Machine-learning estimates, not calculations

ML-estimated HSE06 predicts that the (Ca(Hf)–I(O)) defect complex in m-HfO2 has a binding energy of the complex (Ca(Hf)^{0} + I(O)^{+} -> (Ca(Hf)–I(O))^{+}, energy cost of separating the pair) of 2.3 eV.
estimated HSE06 gives the (Be(Ge)–V(O)) defect complex in rutile GeO2 (P42/mnm, #136) a binding energy of the complex (neutral pair from neutral constituents, energy cost of separating the pair) of 5.75 eV.